According to ML-DFT (r2SCAN), CdRuF₆ (cadmium ruthenium fluoride) (P312, No. 149) has a hole eff. mass (ab plane) of 18.4 mₑ.

According to ML-r²SCAN+rVV10, the Ca₂Cd₃TeS₄ (001) surface (I4̄m2, No. 119) has an energy of occupied surface states above the valence band maximum of 0.400 eV.